# ML estimates for materials that may not exist

glassy Nb<sub>0.95</sub>Hf<sub>0.05</sub>O<sub>1.739</sub>N<sub>0.491</sub> | ML-DFT-r2SCAN (remark: a learned potential made the glass) | static dielectric constant 29
La<sub>2</sub>Au<sub>3</sub>AgIn<sub>4</sub> (space group P-4m2) | ML-DFT-r2SCAN | K<sub>0</sub> 83 GPa